Machine-learning estimates for possibly hypothetical materials:

Formula	Theory	Unrelaxed W_sep [J/m^2]
1L-PtSe2 on a silver(100) electrode	ML-r²SCAN+rVV10	0.91